These calculated values have been blurred a little, so none is exact

compound & space group & case & method & remark & result \\
\hline
baddeleyite-type hafnia & - & complex formed by F at an interstitial site and Ti substituting for Hf & approximate HSE06 & the host may rearrange around Ti_Hf–F_i(0); Ti_Hf–F_i can rearrange into a lower defect; the host may rearrange around F_i(0); F_i can rearrange into a lower defect & E_bind for Ti_{Hf}× + F_{i}× -> (Ti_{Hf}–F_{i})× (positive means attraction) 0.49 eV \\
wurtzite AlN & P63mc & Ca on Al's site next to Zr on Al's site & approximate HSE06 & - & E_bind for Ca_{Al}• + Zr_{Al}• -> (Ca_{Al}–Zr_{Al})•• (positive means attraction) -0.49 eV \\
gallium nitride & - & complex formed by F at an interstitial site and Cd substituting for Ga & approximate HSE06 & Cd_Ga–F_i(+1) can rearrange into a lower defect; Cd_Ga–F_i can rearrange into a lower defect; F_i can rearrange into a lower defect & E_bind for Cd_{Ga}× + F_{i}• -> (Cd_{Ga}–F_{i})• (positive means attraction) 0.29 eV \\
HZO & Pc & complex formed by a missing O atom and Sr substituting for Hf, atomically ordered alloy & approximate HSE06 & - & E_bind for neutral defects (positive means attraction) 6.85 eV \\